This document contains no calculations or measurements, only machine-learned estimates of what each named method would give. Some random noise has been added.

For Ta_{N}–Sb_{O} in orthorhombic disilicon dinitride oxide (Cmc21), we find the surrogate HSE06 pairing energy (> 0 is attractive) for neutral defects to be 1.2 eV.
In the case of Sc on Al's site next to interstitial C in theta-Al2O3 (C2/m), the pairing energy (neutral pair from neutral constituents, energy cost of separating the pair) from surrogate HSE06 is 0.4 eV.
Estimated binding energy (positive if they attract) (between neutral defects) for a ruthenium–indium defect pair (Ru_i–In_Zn) in wurtzite zinc oxide (surrogate HSE06): -0.16 eV.
Turning to Co on Ti's site next to Sb on O's site in rutile TiO2 (P42/mnm), the surrogate HSE06 binding energy (positive if they attract) (between neutral defects) amounts to about 2.02 eV.
We report the surrogate HSE06 E_bind (energy released on pairing) for neutral pair from neutral constituents for a Cl atom occupying an O lattice site complexed with a Nb atom occupying a Ge lattice site (ClO–NbGe) in α-quartz GeO₂ (P3₁21) as about 0.54 eV.
Surrogate HSE06 association energy (positive means attraction) for neutral pair from neutral constituents for the Sᵢ–O_As complex in CuAu-type InGaAs₂ (modeled as an ordered alloy): 1.7 eV.
Method: surrogate HSE06; property: binding energy (positive if they attract) (between neutral defects); structure: a complex of Zn in an interstitial position and substitutional N on the O site (Zn_i–N_O) in rutile titanium(IV) oxide; value: 2.49 eV.
The surrogate HSE06 functional places the pairing energy for neutral pair from neutral constituents (positive = bound) for the platinum-vacancy pair (Pt_{Sr}–Vac_{Ti}) in tetragonal strontium titanium trioxide (I4/mcm) at 4.18 eV.
The E_bind (neutral pair from neutral constituents, > 0 is attractive) that surrogate HSE06 assigns to Pt on Al's site next to Se on N's site in wurtzite AlN (P63mc) is about 2.0 eV.
For an interstitial sodium atom neighboring an interstitial sulfur atom (Naᵢ–Sᵢ) in tetragonal O₃SrTi (No. 140), the binding energy (positive if they attract) (between neutral defects) at the surrogate HSE06 level of theory is 2.5 eV.
For the binding energy E_b (neutral defects, positive means attraction) for a platinum-on-tungsten substitution next to hydrogen at an interstitial site in 2H-WSe2, the surrogate HSE06 value is 1.4 eV.
If you need the binding energy (positive if bound) for neutral pair from neutral constituents for the bromine–carbon complex (Br_{O}–C_{O}) in alpha-quartz silicon(IV) oxide, surrogate HSE06 gives about 3.9 eV.
As for a cobalt–vacancy defect pair (Co(Ca)–V(F)) in CaF2 (calcium fluoride) (#225), the binding energy for neutral pair from neutral constituents (positive means attraction) with surrogate HSE06 comes out at 0.4 eV.
Modelling a Sc interstitial defect adjacent to a Mo-on-Al substitution in θ-aluminum(III) oxide with surrogate HSE06, one finds that the binding energy (positive if they attract) (between neutral defects) is 1.3 eV.
Modelling the palladium–chromium complex (Pd_Ti–Cr_Ti) in rutile TiO2 (No. 136) with surrogate HSE06, one finds that the association energy for neutral defects (> 0 is attractive) is 0.67 eV.
With the surrogate HSE06 functional, the binding energy (positive if they attract) (between neutral defects) for a Cr–P defect pair (Cr(Ce)–P(O)) in fluorite CeO2 works out to 4.1 eV.
In the surrogate HSE06 description of the Sb-F pair (Sb_O–F_O) in rutile tin(IV) oxide, the association energy (neutral pair from neutral constituents, energy cost of separating the pair) is 0.7 eV.
Estimated pair binding energy (neutral pair from neutral constituents, positive if bound) for a gold interstitial defect complexed with a nitrogen interstitial defect in zircon (ZrSiO4) (surrogate HSE06): 1.76 eV.
